formula	symmetry	system	method	remark	result
orthorhombic NiEu₂BaO₅	Immm	-	ML-r²SCAN+U	-	ΔE_f -2.7 eV per atom
monoclinic Lu₂GeO₅	C2/c	at 300 K	ML-r²SCAN	-	monoisotopic lattice thermal conductivity 2.9 W/(m·K)
amorphous Ge42As8Se50	-	-	ML-r²SCAN+rVV10	a learned potential made the glass	per-atom formation energy -0.1 eV per atom
amorphous Sn45Au23Hf23Pd9 oxide	-	-	ML-r²SCAN+rVV10	a learned potential made the glass	per-atom formation energy -2.1 eV per atom
rhombohedral CeCsS₂F	R3m	-	ML-HSE	-	estimated band gap 2.3 eV
YNiRuAu2	I-4m2	-	ML-r²SCAN	-	estimated band gap 0.0 eV
tetragonal CuHfGe₂	P4/nmm	-	ML-r²SCAN	-	ΔE_f -0.4 eV per atom
LaScO₃–SrZrₓHf₁₋ₓO₃ (x = 0.75) heterointerface, coherently strained to (001)-oriented PbZr₀.₇₅Sn₀.₂₅O₃	-	-	an ML model of a dielectric-dependent hybrid+SOC	this method failed a lab check	barrier height for electrons going from LaScO₃ to SrZr₀.₇₅Hf₀.₂₅O₃ -0.6 eV
tetragonal In₈Ge(301) surface	I4/mmm	-	ML-r²SCAN	-	workfunction 4.0 eV
ErPtP	Pnma	(112) surface	ML-r²SCAN	-	workfunction 3.8 eV
amorphous Ge47Si6Se47	-	-	ML-HSE	a learned potential made the glass	estimated band gap excluding tail states 1.8 eV
tetragonal YSi₂	I4/mmm	-	ML-r²SCAN	-	elastic shear modulus 31 GPa
amorphous Ge₃₀Te₁₁Se₅₉ (at.%)	-	-	ML-r²SCAN	a learned potential made the glass	zero-frequency dielectric constant 10
Ru2AuSn4	R-3m	-	ML-PBEsol+SOC	-	resistivity ρ at 300 K 28 μΩ cm
YGa on InP(110)	-	-	ML-r²SCAN	-	areal energy density of the interface -1.0 J/m2
Au₂Ga in contact with BP(001)	-	-	ML-r²SCAN	-	areal energy density of the interface 0.7 J/m2
orthorhombic MgZnCuRu	Pmmm	-	ML-r²SCAN	-	bulk modulus B 139 GPa
SrBi₂O₄(100) [C2/m]/TiS₃(001) [P2₁/m] interface	-	-	ML-r²SCAN+rVV10	this method failed a lab check	work of separation 0.3 J/m2
MoS₂(0001) [R3m]/Y₃Ge₅(001) [Fdd2] interface	-	-	ML-r²SCAN+rVV10	this method failed a lab check	work of separation 0.6 J/m2
trigonal NiFeC₈	P3̄1c	point defect Vac(Fe)×, Fe-rich	ML-r²SCAN	-	E_form 1.8 eV
V(110) contact to ML HfS₂	-	-	ML-r²SCAN+rVV10	-	ideal work of separation (unrelaxed) 2.9 J/m2
AcTh2GeN5	I4/mcm	-	ML-r²SCAN	-	ΔE_f -1.4 eV per atom
CsCBrF2	P4/mbm	-	ML-r²SCAN+rVV10	-	m_h* 2.5 m_e
hexagonal Mn₃C₆N₈S₃	P6̄	-	ML-r²SCAN+rVV10	-	m_h* 5 m_e